{"compound": "TiFeRh4Ga2", "space_group": "P4/mmm, tetragonal", "method": "ML-r2SCAN", "plasma frequency [eV]": 2.70}
{"compound": "Ba6Fe2Se", "space_group": "P-31m, trigonal", "method": "ML-r2SCAN", "plasma frequency [eV]": 1.30}
{"compound": "ZrCuNi", "space_group": "P-3m1, trigonal", "method": "ML-r2SCAN", "plasma frequency [eV]": 3.74}
{"compound": "Nb5MoRh2", "space_group": "Amm2", "method": "ML-r2SCAN", "plasma frequency [eV]": 3.89}
{"compound": "Hf3ScZn8Ni2Pt6", "space_group": "C2/m", "method": "ML-r2SCAN", "plasma frequency [eV]": 3.60}
{"compound": "Th2Rh2Ga", "space_group": "Immm, orthorhombic", "method": "ML-r2SCAN", "plasma frequency [eV]": 3.76}
{"compound": "Hf2ZrPdSi2Al3", "space_group": "Amm2", "method": "ML-r2SCAN", "plasma frequency [eV]": 2.99}
{"compound": "Zn28Cu7Ru", "space_group": "P4/mmm, tetragonal", "method": "ML-r2SCAN", "plasma frequency [eV]": 6.12}
{"compound": "Ta3GaN", "space_group": "Cmcm, orthorhombic", "method": "ML-r2SCAN", "plasma frequency [eV]": 4.00}
{"compound": "LuGa2Te2Pd2Pt4", "space_group": "P2/m, monoclinic", "method": "ML-r2SCAN", "plasma frequency [eV]": 3.84}
{"compound": "GdFe3Al2", "space_group": "I4_1/acd, tetragonal", "method": "ML-r2SCAN", "plasma frequency [eV]": 2.86}
{"compound": "Zn3Hg2Pd12Au6", "space_group": "P6_422, hexagonal", "method": "ML-r2SCAN", "plasma frequency [eV]": 4.32}
{"compound": "CaMgN", "space_group": "Cmcm, orthorhombic", "method": "ML-r2SCAN+rVV10", "plasma frequency [eV]": 3.39}
{"compound": "BaSi11HgIr2Pt8", "space_group": "P3m1, trigonal", "method": "ML-r2SCAN", "plasma frequency [eV]": 4.02}
{"compound": "Pd14PtCu", "space_group": "Amm2, orthorhombic", "method": "ML-r2SCAN", "plasma frequency [eV]": 4.73}
{"compound": "Ca2Ni2Ag12Au15", "space_group": "Cmce, orthorhombic", "method": "ML-r2SCAN", "plasma frequency [eV]": 4.33}
{"compound": "Sc2ZrTe", "space_group": "P-6m2, hexagonal", "method": "ML-r2SCAN, from the Fermi surface", "mean intraband plasma frequency [eV]": 2.62}
{"compound": "HfCoNi2", "space_group": "P4/mmm, tetragonal", "method": "ML-r2SCAN", "plasma frequency [eV]": 3.35}
{"compound": "ZnCu6N4", "space_group": "I4/mmm, tetragonal", "method": "ML-r2SCAN", "plasma frequency [eV]": 2.59}
{"compound": "Cu2Zn3Au3", "space_group": "Immm, orthorhombic", "method": "ML-r2SCAN", "plasma frequency [eV]": 8.08}
{"compound": "SiVSb", "space_group": "C2/m, monoclinic", "method": "ML-r2SCAN", "plasma frequency [eV]": 2.59}
{"compound": "PdOsS3", "space_group": "P-1, triclinic", "method": "ML-r2SCAN", "plasma frequency [eV]": 1.14}
{"compound": "Cu2PdSe4", "space_group": "Imma", "method": "ML-r2SCAN", "plasma frequency [eV]": 3.13}
{"compound": "Ni2SbAs", "space_group": "Pmmn, orthorhombic", "method": "ML-r2SCAN", "plasma frequency [eV]": 5.59}